Surrogate-model predictions

{"compound": "sinoite (Si2N2O)", "system": "first-neighbour pair formed by Cl at an interstitial site and P on the Si sublattice", "method": "estimated HSE06", "remark": "shallow levels aren't counted", "energy of the -2/-4 transition below the conduction band bottom [eV]": 0.1}
{"compound": "wurtzite ZnO", "system": "Ag_Zn substitutional defect directly beside the Mo_Zn substitutional defect", "method": "estimated HSE06", "binding energy (positive if they attract) (Ag_Zn(-1) + Mo_Zn(+2) → Ag_Zn–Mo_Zn(+1)) [eV]": 1.05}
{"compound": "theta-Al2O3", "system": "Be on Al's site next to interstitial Ni", "method": "ML-predicted HSE06", "remark": "shallow levels aren't counted", "thermodynamic 0/-1 level above the valence band [eV]": 4.43}
{"compound": "C", "space_group": "Fd-3m", "system": "Fe migration by the interstitial mechanism, diamond-cubic, charge +3", "method": "estimated r2SCAN", "rate-limiting migration barrier [eV]": 2.3}
{"compound": "hexagonal La2O3", "space_group": "P-3m1", "system": "Al substituting for La adjacent to interstitial Fe", "method": "surrogate HSE06", "binding energy (attraction positive) for Al_La(-1) + Fe_i(0) → Al_La–Fe_i(-1) [eV]": 0.63}
{"compound": "SiO2", "system": "interstitial N atoms carrying total charge +3, α-quartz", "method": "ML-estimated HSE06", "long-range migration barrier [eV]": 1.39}
{"compound": "zircon, ZrSiO4", "system": "interstitially diffusing Te in charge state 0", "method": "estimated HSE06", "migration energy [eV]": 0.28}
{"compound": "zinc-blende GaAs", "system": "Cl substituting for As immediately neighbouring a single Mn interstitial", "method": "estimated HSE06", "remark": "shallow levels aren't counted", "E(+3/+2) − E_VBM [eV]": 0.15}
{"compound": "monoclinic HfO2", "space_group": "P21/c", "system": "Se on O's site next to Sr on Hf's site", "method": "ML-estimated HSE06", "fixed-charge binding energy for Se_O(+4) + Sr_Hf(0) → Se_O–Sr_Hf(+4) [eV]": 3.29}
{"compound": "2H-WSe2", "space_group": "P63/mmc", "system": "extra, interstitial Fe atom beside a B atom occupying a W site", "method": "ML-HSE06", "complex binding energy, B_W(-2) + Fe_i(+1) → B_W–Fe_i(-1) [eV]": 2.18}
{"compound": "zinc-blende ZnSe", "space_group": "F-43m", "system": "N interstitial directly beside substitutional Sc on the Zn site", "method": "ML-predicted HSE06", "fixed-charge binding energy (q = +1) [eV]": 0.37}
{"compound": "β-Ga2O3", "space_group": "C2/m", "system": "interstitial Cr next to interstitial F", "method": "ML-HSE06", "binding energy (positive if they attract) (Cr_i(0) + F_i(-1) → Cr_i–F_i(-1)) [eV]": 0.42}
{"compound": "tetragonal ZrO2", "system": "S atom at an interstitial site, q = -2", "method": "surrogate r2SCAN", "activation energy for migration [eV]": 1.24}
{"compound": "rutile GeO₂", "space_group": "P4₂/mnm", "system": "pair made of a substitutional Sc impurity at the Ge site and a vanadium interstitial", "method": "ML-DFT-HSE06", "E_bind (neutral pair from neutral constituents, positive if bound) [eV]": 3.9}
{"compound": "BN", "system": "0 state of Cr in interstitial configuration, hexagonal", "method": "ML-estimated r2SCAN", "long-range migration barrier [eV]": 0.22}
{"compound": "wurtzite BeO", "system": "I_O substitution paired with a P_O substitution", "method": "estimated HSE06", "remark": "shallow levels aren't counted", "transition level above valence band (0/-2) [eV]": 8.46}
{"compound": "wurtzite AlN", "space_group": "P63mc", "system": "V_Al-Li_i complex", "method": "ML-predicted HSE06", "binding energy (positive if they attract) (v_Al(-3) + Li_i(+1) → v_Al–Li_i(-2)) [eV]": 3.89}
{"compound": "hexagonal GaN", "system": "Li_i defect directly beside substitutional Lu on the Ga site", "method": "estimated HSE06", "binding energy at E_F = the conduction band's bottom [eV]": 0.1}
{"compound": "4H-SiC", "system": "interstitial H beside a Ge atom occupying a Si site", "method": "ML-HSE06", "remark": "shallow levels aren't counted", "energy of the +1/-1 transition below the conduction band bottom [eV]": 1.29}
{"compound": "germanium", "system": "Zn substituting for Ge and the Al-on-Ge substitution on neighbouring sites", "method": "surrogate HSE06", "neutral complex dissociation energy [eV]": -0.13}
{"compound": "rhombohedral YOF", "system": "Si atom at an interstitial site [+4]", "method": "ML-estimated r2SCAN", "long-range migration barrier [eV]": 2.15}
{"compound": "zinc-blende CdTe", "system": "substitutional Br on the Te site immediately neighbouring a single Na atom replacing Cd", "method": "ML-estimated HSE06", "E_B (neutral) [eV]": 2.25}
{"compound": "hafnon, HfSiO4", "system": "Hf substituting for Si paired with the Lu_Hf substitutional defect at nearest-neighbour distance", "method": "ML-estimated HSE06", "remark": "shallow levels aren't counted", "(+2/+1) level measured from the valence band maximum [eV]": 0.03}
{"compound": "silicon", "system": "interstitial Cu atom directly beside an extra Cr atom between lattice sites", "method": "ML-HSE06", "binding energy (positive if they attract) (Fermi level at the valence band's top) [eV]": -0.09}
{"compound": "β-Si3N4", "system": "Sb_Si substitutional defect paired with a single Si vacancy at nearest-neighbour distance", "method": "surrogate HSE06", "energy gain upon Sb_Si(-1) + v_Si(-4) → Sb_Si–v_Si(-5) [eV]": -0.39}
{"compound": "InGaZnO4", "space_group": "P2/m", "system": "nearest-neighbor pair of scandium at a zinc site and sulfur at an oxygen site, an ordered alloy", "method": "ML-predicted HSE06", "remark": "shallow levels aren't counted", "transition level above valence band (+5/+3) [eV]": 0.25}
{"compound": "cubic Sc2O3", "system": "extra Sc atom between lattice sites in the first coordination shell of substitutional Te on the O site", "method": "surrogate HSE06", "binding energy associated with Te_O(+4) + Sc_i(+3) → Te_O–Sc_i(+7) [eV]": -2.07}
{"compound": "bixbyite In2O3", "system": "Cl_O-Be_i pair", "method": "estimated HSE06", "Fermi-level-dependent binding energy at the conduction band's bottom [eV]": -0.58}
{"compound": "2H-MoS2", "space_group": "P63/mmc", "system": "W atom occupying a Mo site beside Re at a Mo site", "method": "ML-predicted HSE06", "remark": "shallow levels aren't counted", "ε(+1/0) referenced to the valence band edge [eV]": 0.98}
{"compound": "Hf0.5Zr0.5O2 in hafnia's polar orthorhombic form, with Hf and Zr in alternate (001) planes", "system": "nearest-neighbour configuration of the Mn-on-Zr substitution and an interstitial O atom", "method": "ML-estimated HSE06", "remark": "shallow levels aren't counted", "transition level below conduction band (-3/-4) [eV]": 2.42}
{"compound": "ceria (CeO2)", "space_group": "Fm-3m", "system": "C_O-Ca_Ce complex", "method": "ML-HSE06", "fixed-charge binding energy for C_O(-2) + Ca_Ce(-2) → C_O–Ca_Ce(-4) [eV]": -0.7}
{"compound": "rutile SnO2", "system": "Cu_i defect adjacent to N substituting for O", "method": "ML-HSE06", "binding energy (positive if they attract) (N_O(-1) + Cu_i(+1) → N_O–Cu_i(0)) [eV]": 1.13}